Surrogate-model predictions

1. 4H-SiC, Be_Si substitutional defect next to an extra Li atom between lattice sites: ML-HSE06 binding energy (positive if they attract) (Be_Si(-2) + Li_i(+1) → Be_Si–Li_i(-1)) 2.1 eV
2. sapphire (Al2O3), 1NN complex of K on the Al sublattice with an extra Co atom between lattice sites: surrogate HSE06 fixed-charge binding energy (q = -3) -0.11 eV
3. fluorite CaF2, Re on Ca's site next to Sn on Ca's site: ML-predicted HSE06 binding energy of the complex formed via Re_Ca(+1) + Sn_Ca(+2) → Re_Ca–Sn_Ca(+3) -0.19 eV
4. wurtzite AlN, K on Al's site next to Sn on Al's site: ML-estimated HSE06 binding energy (positive if they attract) (Fermi level at mid-gap) 1.04 eV
5. hafnon, HfSiO4, nearest-neighbour pair of K on the Si sublattice and the Cl-on-O substitution: ML-HSE06 binding energy (positive if they attract) (between neutral defects) 7.02 eV
6. wurtzite GaN, La_Ga substitutional defect directly beside As at a site normally held by N: ML-HSE06 binding energy associated with As_N(+1) + La_Ga(0) → As_N–La_Ga(+1) 0.08 eV
7. α-quartz GeO2, Ti on Ge's site next to Ti on Ge's site: ML-predicted HSE06 charge-neutral pair binding energy 0.04 eV
8. Hf0.5Zr0.5O2 in hafnia's polar orthorhombic form, with Hf and Zr in alternate (001) planes, complex of a La_Hf substitution and substitutional Si on the O sublattice: ML-estimated HSE06 neutral-state association energy 2.94 eV
9. zinc-blende GaSb (F-43m), complex of a vacant Ga site and a single S atom replacing Sb at nearest-neighbour separation: surrogate HSE06 complex binding energy with E_F at the valence band's top 0.84 eV
10. α-quartz SiO2 (P3221), Cu on the Si site next to a F_i interstitial: surrogate HSE06 binding energy (positive if they attract) (Cu_Si(-2) + F_i(-1) → Cu_Si–F_i(-3)) -0.83 eV
11. wurtzite ZnO, Hf on the Zn sublattice and Ga on the Zn sublattice side by side: ML-HSE06 energy gain upon Ga_Zn(+1) + Hf_Zn(+2) → Ga_Zn–Hf_Zn(+3) -0.87 eV
12. 2H-WS2 (P63/mmc), Al_W-La_W complex: ML-HSE06 binding energy with pair and constituents neutral 1.49 eV
13. monoclinic ZrO2 (P21/c), Mg on Zr's site next to Y on Zr's site: estimated HSE06 fixed-charge binding energy (q = +1) 0.9 eV
14. Cu2O (Pn-3m, #224), Cu monovacancy adjacent to the vanadium interstitial: ML-estimated HSE06 binding energy for V(Cu)^{-1} + vanadium(i)^{+2} ⇌ (V(Cu)-vanadium(i))^{+1} (positive means attraction) 2.87 eV
15. anatase TiO2, As substituting for O directly beside substitutional Ge on the Ti site: surrogate HSE06 fixed-charge binding energy (q = +3) 0.62 eV
16. zinc-blende SiGe, nearest-neighbour pair of the Pd_Ge substitutional defect and Ni at an interstitial site, an ordered alloy: ML-estimated HSE06 complex binding energy for total charge 0 0.56 eV